{"formula": "amorphous Si82La12B6 oxynitride with 50% N", "xc": "ML-r2SCAN+rVV10", "remark": "a learned potential made the glass", "Young's modulus [GPa]": 131}
{"formula": "amorphous Al66Zr30Co4 oxynitride with 50% N", "xc": "ML-r2SCAN meta-GGA", "remark": "a learned potential made the glass", "εs": 15.5}
{"formula": "amorphous boron germanium lead oxide (B0.55Ge0.35Pb0.1O1.625)", "xc": "ML-r2SCAN+rVV10", "remark": "a learned potential made the glass", "dens. [g cm⁻³]": 3.44}
{"formula": "LiHoP4O12", "sg": "C2/c", "case": "O vacancy", "xc": "ML-HSE06 hybrid DFT", "remark": "further charges may be stable; 4f levels left out", "charge-state transition level (+/0) referenced to the VBM [eV]": 2.51}
{"formula": "triclinic Ag4PdO5", "sg": "#2", "xc": "ML-r2SCAN meta-GGA", "formation energy [eV per atom]": -0.22}
{"formula": "amorphous silicon sodium phosphorus zirconium oxide (Si0.5Na0.25P0.21Zr0.04O1.73)", "xc": "ML-r2SCAN+rVV10", "remark": "a learned potential made the glass", "Young's modulus [GPa]": 50.5}
{"formula": "4H-SiC–a-Hf0.7Nb0.3O1.84N0.2 interface", "xc": "ML-r2SCAN with hybrid band edges", "remark": "a learned potential made the glass; this method failed a lab check", "electron tunneling barrier [eV]": -0.07}
{"formula": "In0.4375Al0.375Ga0.1875As/InxAl1−xAs (x = 0.6875) grown on InP(001)", "xc": "ML-HSE06+SOC", "remark": "this method failed a lab check", "conduction band step from In0.4375Al0.375Ga0.1875As to In0.6875Al0.3125As [eV]": -0.12}
{"formula": "triclinic Li3Fe2CrO6", "sg": "#2", "xc": "ML-r2SCAN+rVV10", "compression modulus [GPa]": 141}
{"formula": "TaRh3 on ZnTe(001)", "xc": "ML-r2SCAN meta-GGA", "interfacial energy [J m-2]": 1.08}
{"formula": "amorphous bismuth zinc silicon oxide (Bi0.6Zn0.26Si0.14O1.44)", "xc": "ML-r2SCAN+rVV10", "remark": "a learned potential made the glass", "dens. [g cm⁻³]": 7.36}
{"formula": "ZrAg–In2AsP(001) interface", "xc": "ML-r2SCAN with HSE06 band edges", "remark": "this method failed a lab check", "n-type Schottky barrier height [eV]": -0.17}
{"formula": "orthorhombic V3Co2Rh3", "sg": "#71", "xc": "ML-r2SCAN meta-GGA", "Drude plasma energy ħΩ_p [eV]": 3.47}
{"formula": "monoclinic In(TeO3)F", "sg": "#14", "xc": "ML-r2SCAN+rVV10", "formation energy [eV per atom]": -1.75}
{"formula": "SrBi2Ta2O9(100)/SiC(110) (F-43m) interface", "xc": "ML-r2SCAN+rVV10 with HSE06 band edges", "valence band step from SiC to SrBi2Ta2O9 [eV]": -1.46}
{"formula": "monoclinic AgScTe3", "sg": "#11", "case": "Te vacancy (V(Te)) diffusion, path: the easiest", "xc": "ML-r2SCAN+rVV10 on a learned potential's paths", "migration energy barrier [eV]": 0.80}
{"formula": "Sr2NI(11-20) contacted by CoGa(110), coincidence cell 3", "xc": "ML-r2SCAN+rVV10 with HSE06 band edges", "remark": "this method failed a lab check", "n-type Schottky barrier height [eV]": 1.53}
{"formula": "hexagonal MnAl3", "sg": "#194", "xc": "ML-r2SCAN, quasi-harmonic to first order", "r2SCAN-calculated average linear thermal expansivity at T = 300 K [×10⁻⁶ K⁻¹]": 15.1}
{"formula": "PbZrO3/PbHfxSn1−xO3 (x = 0.5) grown on SrTiO3(001)", "xc": "an ML model of a dielectric-dependent hybrid+SOC", "remark": "this method failed a lab check", "conduction band step from PbZrO3 to PbHf0.5Sn0.5O3 [eV]": -0.29}
{"formula": "CeMg4Rh2", "sg": "P42/mnm", "case": "(211) surface", "xc": "ML-r2SCAN meta-GGA", "vacuum work function [eV]": 3.50}
{"formula": "triclinic C16H13ClN2S", "sg": "#2", "xc": "ML-r2SCAN+rVV10", "conduction-band effective mass [m₀]": 6.4}
{"formula": "WTa3BC3", "sg": "P-3", "xc": "ML-r2SCAN meta-GGA", "predicted bandgap energy [eV]": 0.00}
{"formula": "trigonal LiZn2O3F9", "sg": "#156", "xc": "ML-r2SCAN+U+rVV10", "compression modulus [GPa]": 36.7}
{"formula": "a-HfO2 with an Y3Au overlayer", "xc": "ML-r2SCAN meta-GGA", "remark": "a learned potential made the glass", "unrelaxed work of separation [J m-2]": 3.66}